# Values estimated by a neural network for materials that may not exist

| Crystal | Symmetry | System | Functional | Remark | Result |
|---|---|---|---|---|---|
| Dy2O2(SO4) | C2/c | - | ML-DFT (r2SCAN) | - | static dielectric constant 12.9 |
| NbPtTe5 | Cmcm | (010) surface | ML-DFT (r2SCAN) | - | work function 4.89 eV |
| melt-quenched amorphous 93.4HfO2-5.1GeO2-1.5Ta2O5 (mol%) | - | - | ML-DFT (r2SCAN) | a learned potential made the glass | static dielectric constant 18.6 |
| tetragonal N1 Sc1 Ta1 | #129 | - | ML-PBEsol + spin-orbit coupling | - | phonon-limited resistivity at 300 K 26.0 μΩ cm |
| amorphous La55Al25Si20 oxide | - | - | an ML model of a learned potential | - | density 4.90 g/cm³ |
| Si4AsN4 | I4/mmm | - | ML-DFT (r2SCAN) | - | predicted band gap 0.00 eV |
| interface of Zn0.4375Cd0.5625S with Zn0.75Mg0.25Se on AlAs0.0625P0.9375(001) | - | - | ML-HSE06 + spin-orbit coupling | this method failed a lab check | electron barrier from the first layer into the second 0.55 eV |
| Co5Fe3(PO4)6 | P-1 | - | ML-r2SCAN+U | - | formation energy -2.10 eV/atom |
| a-Fe76Cu9Si9P6 | - | - | ML-DFT (r2SCAN) | a learned potential made the glass | density 7.28 g/cm³ |
| KLiUS3 | Cmcm | - | ML-HSE06+D3 | - | predicted band gap 2.54 eV |
| tetragonal Bi2 C1 Th2 Ti2 | #139 | - | ML-DFT (r2SCAN) | - | bulk modulus 84 GPa |
| cubic N4 Zr3 | #220 | Nb at the Zr position | ML-r2SCAN with HSE06 band edges | further charges may be stable | transition level above valence band (+1/0) 1.58 eV |